ML-r²SCAN+rVV10 gives Cs8Li6Th3TeSe16 (space group P-1) a B_0 of 24.6 GPa.
ML-r2SCAN predicts that BaIn(BO3)F2 (space group P-62c, no. 190) has a B_0 of 78 GPa.
ML-r²SCAN+rVV10 predicts that the terbium tantalum niobium carbide Tb2TaNbC4 (space group P4/mbm, no. 127) has a B_0 of 210 GPa.
ML-r2SCAN gives Ba6Au5 (space group Immm) a B_0 of 28.5 GPa.
ML-r2SCAN gives intermetallic Zr3Rh2Pd (space group P4/mmm, no. 123) a B_0 of 162 GPa.
ML-r2SCAN gives the calcium neptunium nitride Ca2NpN3 (space group C2/c, no. 15) a B_0 of 115 GPa.
ML-r2SCAN gives intermetallic RhIrGa5 (space group P4/mmm, no. 123) a B_0 of 135 GPa.
ML-r²SCAN+rVV10 predicts that intermetallic Ti3Ni2Sn3 (space group P3m1, no. 156) has a B_0 of 126 GPa.